Estimates, from a fitted model

# ML-estimated linear thermal expansion coefficient [ppm/°C]; ML-estimated thermal conductivity [W/(m K)]; ML-estimated compression modulus [GPa]; ML-estimated volume per atom [Å³]; ML-estimated shear modulus [gigapascals]
Zr2TeC 9.4 25.3 140 17.94 81
HfC0.294B0.686 6.1 42.5 200 13.09 151
Pb2Sc1.31Nb0.69O6 (R3m) 7.2 1.39 110 13.78 48.8
Ti2In2O7 9.0 2.46 210 11.31 85
Ca6Mn(SO4)4 12.6 1.90 72 13.48 31.9
potassium trichloride (KCl3) 46.1 0.91 11 28.1 5.3
Sr2GdNbO6 8.4 2.25 140 14.25 67
Sm3SiP3O14 8.8 2.40 130 12.10 58